{"formula": "C9H7AgB2", "sg": "I-42m", "case": "S_B", "xc": "ML-DD-RSH-CAM", "remark": "further charges may be stable", "transition level above valence band (0/-1) [eV]": 4.05}
{"formula": "Nd2Gd4Sc3In3O18", "sg": "R-3c", "case": "v_In", "xc": "ML-r2SCAN with HSE06 band edges", "remark": "further charges may be stable; 4f levels left out", "transition level above valence band (0/-1) [eV]": 1.11}
{"formula": "CdZn4Te4S", "sg": "Imm2", "case": "Li_Cd", "xc": "ML-DD-RSH-CAM", "remark": "further charges may be stable", "transition level above valence band (0/-1) [eV]": 0.03}
{"formula": "FeTeS", "sg": "Pmn2_1", "case": "S_i", "xc": "ML-r2SCAN+rVV10 with HSE06 band edges", "remark": "further charges may be stable", "transition level above valence band (0/-1) [eV]": 0.90}
{"formula": "ZrSnO3", "sg": "Pca21", "case": "Al on Zr's site", "xc": "ML-r2SCAN with HSE06 band edges", "remark": "further charges may be stable", "transition level above valence band (0/-1) [eV]": 0.46}
{"formula": "HgIn4P4Se", "sg": "Pmn2_1", "case": "N_Se", "xc": "ML-r2SCAN+rVV10 with HSE06 band edges", "remark": "further charges may be stable", "transition level above valence band (0/-1) [eV]": 0.09}
{"formula": "half-Heusler DyPdBi", "case": "Pb_Bi", "xc": "ML-DFT-HSE06", "remark": "further charges may be stable; 4f levels left out", "transition level above valence band (0/-1) [eV]": 0.01}
{"formula": "Mg8B5N10I", "sg": "Imma", "case": "Cu replacing B", "xc": "ML-DFT-HSE06", "remark": "further charges may be stable", "transition level above valence band (0/-1) [eV]": 1.96}
{"formula": "BeGeAs2", "sg": "Cc", "case": "As_i", "xc": "ML-DFT-HSE06", "remark": "further charges may be stable", "transition level above valence band (0/-1) [eV]": 0.73}
{"formula": "Ba2Mg3F10", "sg": "C2/m", "case": "O on F's site", "xc": "ML-DFT-HSE06", "remark": "further charges may be stable", "transition level above valence band (0/-1) [eV]": 4.40}
{"formula": "LiHoCdP2", "sg": "P-3m1", "case": "Si_P", "xc": "ML-DD-RSH-CAM", "remark": "further charges may be stable; 4f levels left out", "transition level above valence band (0/-1) [eV]": 0.10}
{"formula": "CaGaO(BO3)", "sg": "Ccc2", "case": "Be_B", "xc": "ML-r2SCAN with HSE06 band edges", "remark": "further charges may be stable", "transition level above valence band (0/-1) [eV]": 1.85}
{"formula": "CaZnSi2O6", "sg": "C2/c", "case": "F_O", "xc": "ML-r2SCAN with HSE06 band edges", "remark": "further charges may be stable", "transition level above valence band (0/-1) [eV]": 5.34}
{"formula": "La3GaO6", "sg": "Cmc21", "case": "Be on Ga's site", "xc": "ML-DD-RSH-CAM", "remark": "further charges may be stable", "transition level above valence band (0/-1) [eV]": 2.12}
{"formula": "BaSb2F12", "sg": "P-1", "case": "Sn on Sb's site", "xc": "ML-r2SCAN+rVV10 with HSE06 band edges", "remark": "further charges may be stable", "transition level above valence band (0/-1) [eV]": 3.26}
{"formula": "SrGaTaO5", "sg": "C2/c", "case": "N on O's site", "xc": "ML-r2SCAN with HSE06 band edges", "remark": "further charges may be stable", "transition level above valence band (0/-1) [eV]": 2.00}
{"formula": "CdAlAsSe", "sg": "R3m", "case": "O_Se", "xc": "ML-DFT-HSE06", "remark": "further charges may be stable", "transition level above valence band (0/-1) [eV]": 1.96}
{"formula": "La6Pd5S15", "sg": "Fm-3m", "case": "v_S", "xc": "ML-DD-RSH-CAM", "remark": "further charges may be stable", "transition level above valence band (0/-1) [eV]": 1.22}
{"formula": "Be4TeS3", "sg": "R3m", "case": "Te_Be", "xc": "ML-DD-RSH-CAM", "remark": "further charges may be stable", "transition level above valence band (0/-1) [eV]": 1.62}
{"formula": "ZnAl26As26Te", "sg": "F-43m", "case": "Mg_Al", "xc": "ML-r2SCAN+rVV10 with HSE06 band edges", "remark": "further charges may be stable", "transition level above valence band (0/-1) [eV]": 0.14}
{"formula": "lead zirconate", "sg": "Pbam", "case": "Fe_Zr", "xc": "ML-r2SCAN with HSE06 band edges", "remark": "further charges may be stable", "transition level above valence band (0/-1) [eV]": 0.81}
{"formula": "calcium metasilicate", "sg": "P-1", "case": "N_O", "xc": "ML-r2SCAN with HSE06 band edges", "remark": "further charges may be stable", "transition level above valence band (0/-1) [eV]": 2.66}
{"formula": "C12H18N2O2", "sg": "C2/c", "case": "Li_N", "xc": "ML-DD-RSH-CAM", "remark": "further charges may be stable", "transition level above valence band (0/-1) [eV]": 5.24}
{"formula": "chalcopyrite copper indium telluride", "case": "Zn_In", "xc": "ML-DFT-HSE06", "remark": "further charges may be stable", "transition level above valence band (0/-1) [eV]": 0.03}